| compound | symmetry | method | predicted direct gap E_g^dir [eV] |
|---|---|---|---|
| tetragonal TlNaTe2 | I-42d | ML-GW (G₀W₀@r2SCAN) | 1.57 |